Estimates for ideal, clean interfaces

With ML-predicted r²SCAN+rVV10, we obtain for a KO(110) [Cmce]/Ag2O(110) [Pn-3m] junction a work of separation of 1.14 J/m².

Calculations on a Co(111) [Fm-3m]/BaAg5(10-10) [P6/mmm] junction with ML-predicted r²SCAN+rVV10 yield a work of separation of 2.21 J/m².